Surrogate-model predictions

ML-r2SCAN+rVV10 run on Ti(0001)/Nb3Si(100) interface finished: W_sep = 4.44 J/m2
ML-r2SCAN+rVV10 run on hexagonal NbN(10-10)/Cu2ZnGeTe4(001) interface (remark: this method failed a lab check: work of separation) finished: W_sep = 0.97 J/m2
ML-r2SCAN+rVV10 run on cubic PbTiO3(100)/NdB3O6(10-1) interface finished: W_sep = 1.14 J/m2
ML-r2SCAN+rVV10 run on Nb3B4(001)/Ni3Si(110) interface finished: W_sep = 5.66 J/m2
ML-r2SCAN+rVV10 run on P213 PdGa(100) on Fm-3m Ir(100) finished: W_sep = 3.91 J/m2
ML-r2SCAN+rVV10 run on GaP(100)/Cs2TeBr6(111) interface finished: W_sep = 0.24 J/m2
ML-r2SCAN+rVV10 run on Ho(10-11)/TmIn3(110) interface finished: W_sep = 2.47 J/m2
ML-r2SCAN+rVV10 run on Fe3Al(110)/PrPt2(110) interface finished: W_sep = 3.46 J/m2
ML-r2SCAN+rVV10 run on YH2(111)/HoTe(100) interface finished: W_sep = 1 J/m2
ML-r2SCAN+rVV10 run on Hf(0001)/Ba2Nb5O9(001) interface finished: W_sep = 2.52 J/m2
ML-r2SCAN+rVV10 run on monoclinic MoTe2(001)/Mo(100) interface finished: W_sep = 2.17 J/m2
ML-r2SCAN+rVV10 run on ScB12(100)/TiB2(0001) interface finished: W_sep = 5.82 J/m2
ML-r2SCAN+rVV10 run on tetragonal BaTiO3(100)/InSb(100) interface finished: W_sep = 0.74 J/m2
ML-r2SCAN+rVV10 run on P63mc MoN(11-20) on F-43m GaP(110) (remark: this method failed a lab check: work of separation) finished: W_sep = 1.9 J/m2
ML-r2SCAN+rVV10 run on I41md NbAs(001) on Fd-3m LiGa(110) finished: W_sep = 2.85 J/m2
ML-r2SCAN+rVV10 run on Im-3m Ra(110) on Cmcm BaPd(010) finished: W_sep = 0.65 J/m2